Surrogate-model predictions

According to ML-r2SCAN+rVV10, Fm-3m Th(111) on P63/mmc ZrNi3(0001) has a work of separation of 3.33 J/m².
According to ML-r2SCAN+rVV10, a Sr$_3$SnO(100)/BaBiO$_3$(10$\bar{1}$) stack (remark: this method failed a lab check: work of separation) has a work of separation of 2.77 J/m².
According to ML-r2SCAN+rVV10, a TiSb$_2$(101)/Ca$_4$P$_2$O(001) stack (remark: this method failed a lab check: work of separation) has a work of separation of 0.87 J/m².
At the ML-r2SCAN+rVV10 level, an AuI(001)/PbSe(100) stack shows a work of separation of 0.26 J/m².
At the ML-r2SCAN+rVV10 level, an As$_2$Te$_3$(201)/CuAlS$_2$(101) stack shows a work of separation of 0.29 J/m².
According to ML-r2SCAN+rVV10, a Nb$_3$Sn(110)/TiIr$_3$(110) stack has a work of separation of 6.12 J/m².
According to ML-r2SCAN+rVV10, a Cu$_3$Au(100)/Bi$_4$Ge$_3$O$_{12}$(100) stack (remark: this method failed a lab check: work of separation) has a work of separation of 1.36 J/m².
According to ML-r2SCAN+rVV10, a CuAl$_2$(101)/CuSe$_2$(010) stack has a work of separation of 1.53 J/m².
According to ML-r2SCAN+rVV10, a Ga(100)/Sr$_2$ZnN$_2$(001) stack (remark: this method failed a lab check: work of separation) has a work of separation of 1.12 J/m².
At the ML-r2SCAN+rVV10 level, a HfMo$_2$(111)/NdCd(110) stack shows a work of separation of 3.22 J/m².
According to ML-r2SCAN+rVV10, a MoN(10$\bar{1}$1)/Li(110) stack has a work of separation of 2.36 J/m².
At the ML-r2SCAN+rVV10 level, a Mo$_2$C(010)/AlPO$_4$(10$\bar{1}$0) stack (remark: this method failed a lab check: work of separation) shows a work of separation of 1.5 J/m².